La₃Au in Pm3̄n, #223, La hopping between interstitial positions, path: the easiest by ML-r2SCAN on a learned potential's paths → migration barrier 0.11 eV
WC₂ in P6/mmm, #191, C vacancy (V_C) diffusion, path: the easiest by ML-r2SCAN on a learned potential's paths → migration barrier 1.68 eV
MoCu₃ in P6₃/mmc, #194, Cu vacancy (V_Cu) diffusion, path: the easiest by ML-r2SCAN on a learned potential's paths → migration barrier 0.76 eV
Cr₄N in Pm3̄m, #221, N vacancy (V_N) diffusion, path: the easiest by ML-r2SCAN on a learned potential's paths → migration barrier 2.72 eV
Ag₂Se₂ in P6₃/mmc, #194, Ag vacancy (V_Ag) diffusion, ion charge: 1, path: the easiest by ML-r2SCAN on a learned potential's paths → migration barrier 0.21 eV
KC₆O₃NH₂Cl₂ in P1̄, #2, K hopping between interstitial positions, ion charge: 1, path: the easiest by ML-r2SCAN+rVV10 on a learned potential's paths → migration barrier 0.43 eV
BaScAgSn₂Te₂Se₄ in R3, #146, Ag hopping between interstitial positions, ion charge: 1, path: the easiest by ML-r2SCAN+rVV10 on a learned potential's paths → migration barrier 0.31 eV
Ge₂BTe in I4̄2d, #122, Te vacancy (V_Te) diffusion, path: the easiest by ML-r2SCAN on a learned potential's paths → migration barrier 1.82 eV
Ta₃GaC₂ in P6₃/mmc, #194, Ga vacancy (V_Ga) diffusion, path: the easiest by ML-r2SCAN on a learned potential's paths → migration barrier 0.65 eV
ZrPt in Pm3̄m, #221, Pt vacancy (V_Pt) diffusion, path: the easiest by ML-r2SCAN on a learned potential's paths → migration barrier 0.73 eV
Fe₅Co₂₄ in I4̄3m, #217, Co vacancy (V_Co) diffusion, path: the easiest by ML-r2SCAN on a learned potential's paths → migration barrier 0.86 eV
Sr₂In in Pnma, #62, Sr vacancy (V_Sr) diffusion, path: the easiest by ML-r2SCAN on a learned potential's paths → migration barrier 0.39 eV